Predictions of a model fitted to DFT for possibly hypothetical materials.

ML-r2SCAN+rVV10 predicts that Re(0001) on Ti-ended TiB2(0001) (aluminium diboride structure) (remark: this method failed a lab check) has an interfacial work of separation of 5.65 J m⁻².
ML-r2SCAN+rVV10 with HSE06 band edges gives single-layer SnO contacted by Nb(110) (remark: this method failed a lab check) a barrier height ΦBn of 1.61 eV.
ML-RPBE gives the (010) Ta5FeRu6 surface (Immm, No. 71) a RPBE adsorption energy of Cl of -1.89 eV.
ML-r2SCAN gives melt-quenched amorphous SiTaOx (Si:Ta = 85:15) (remark: a learned potential made the glass) a ΔEf of -2.93 eV per atom.
ML-RPBE gives the (102) Sc2MnAl surface (P4/mmm, No. 123) a CH3 adsorption energy (RPBE) of 0.05 eV.
ML-r2SCAN with HSE06 band edges gives V2AlC on 3C-SiC(001) (remark: this method failed a lab check) a barrier height ΦBn of 0.30 eV.
ML-r2SCAN predicts that VW2C2 (R-3m) has an electrical resistivity at 300 K of 21.2 μΩ-cm.
ML-r2SCAN predicts that LuInO3 (R-3c) has a conduction-band effective mass of 0.35 m0.